Machine-learning estimates, not calculations

surrogate r2SCAN run on InP, -2 state of S(P) diffusing via V(P), zinc-blende finished: migration barrier = 2.38 eV
ML-predicted HSE06 run on HfSiO4 (space group I41/amd), first-neighbour pair formed by F substituting for O and the Nb_Hf substitutional defect (remark: shallow levels aren't counted) finished: transition level above valence band (0/-2) = 5.78 eV
ML-predicted DFT (r2SCAN) run on SnO (space group P4/nmm), vanadium migration by the interstitial mechanism, tetragonal, charge 0 finished: migration barrier = 0.87 eV
surrogate HSE06 hybrid DFT run on 3C-silicon carbide, carbon-site gold complexed with interstitial vanadium (remark: shallow levels aren't counted) finished: (+2/+1) CTL above the VBM = 0.73 eV
ML-predicted HSE06 run on HfZrO4 (space group Pc), Cu atom at an interstitial site, q = -1, ordered ferroelectric finished: diffusion barrier = 0.91 eV
estimated HSE06 run on wurtzite GaN (space group P63mc), 1NN complex of O at an interstitial site with substitutional Zr on the Ga site finished: charge-neutral pair binding energy = 1.31 eV
estimated r2SCAN run on GaSb (space group F-43m), interstitial Ru atoms [+1], zinc-blende finished: migration enthalpy = 0.62 eV
ML-HSE06 run on germanium, interstitial I atoms in the +1 charge state finished: migration barrier = 1.69 eV
estimated HSE06 run on h-BN, Al on B's site next to Sn on B's site (remark: shallow levels aren't counted) finished: CBM-referenced depth of ε(+1/-1) = 2.23 eV
ML-HSE06 run on baddeleyite-type HfO2, Al_Hf-Lu_Hf complex finished: energy lowering upon pairing, Al_Hf(-1) + Lu_Hf(-1) → Al_Hf–Lu_Hf(-2) = -0.01 eV
ML-HSE06 run on zinc-blende GaAs, interstitial nickel beside substitutional chlorine on the arsenic sublattice finished: binding energy (positive if they attract) (between neutral defects) = 0.43 eV
ML-estimated HSE06 run on 2H-MoS2, Nb on Mo's site next to Si on Mo's site finished: E_B (neutral) = 0 eV